Estimates for ideal, clean interfaces

With ML-estimated r2SCAN+rVV10, we obtain for I-42d MgGeAs2(110) on Pna21 BiInO3(100) an ideal work of separation of 1.4 J/m2.